In place of calculations or measurements, all entries below give a machine-learned model's estimate of what the named method would yield. Some random noise has been added.

System: one Cr atom in place of a host In atom and N at a site normally held by O in adjacent positions in the In2O3 (Ia-3) lattice (remark: all defects neutral); functional: ML-predicted HSE06; pair binding energy: 1.7 eV.
Our ML-predicted HSE06 estimate of the pair dissociation energy (energy needed to split the neutral pair into isolated neutral defects) for an extra Al atom between lattice sites with substitutional S on the N site as its nearest neighbour in bulk hexagonal BN is 1.67 eV.
Within the ML-predicted HSE06 approximation, the association energy (energy released on pairing, with all species neutral) for a single Ru atom replacing Si directly beside substitutional Ge on the Si site in SiC (F-43m) takes the value 0.2 eV.
Applied to the 1NN complex of an extra Zn atom between lattice sites with a single Sb atom replacing Sn in rutile SnO2 (remark: all defects neutral), ML-predicted HSE06 gives the pairwise binding energy as 0.19 eV.
With ML-predicted HSE06, the neutral-pair binding energy (positive when the pair is more stable than its separate neutral parts) for substitutional N on the Se site and an added C atom on top of the layer in adjacent positions in the monolayer MoSe2 lattice is about 1.9 eV.
For the nearest-neighbour configuration of a single Al interstitial and interstitial H in quartz-type GeO2, we find the ML-predicted HSE06 pairing energy (isolated neutral defects minus neutral pair, positive if bound) to be 1.8 eV.
